Surrogate-model predictions

| formula | functional | remark | interfacial work of separation [J/m^2] |
|---|---|---|---|
| Ga (010) deposited on V2C (111) | estimated r²SCAN+rVV10 | this method has passed no lab check, and failed one on pairs that react | 3.06 |
| Co (10-11) [P63/mmc]/Ca4Sb2O (001) [I4/mmm] interface | estimated r²SCAN+rVV10 | this method failed a lab check: work of separation | 1.56 |
| ScAl3 (111) [Pm-3m]/BaNiO3 (10-10) [P63/mmc] interface | estimated r²SCAN+rVV10 | this method failed a lab check: work of separation | 3.57 |
| Ni3Si (110) [Pm-3m]/Co2FeSi (110) [Fm-3m] interface | estimated r²SCAN+rVV10 | - | 4.66 |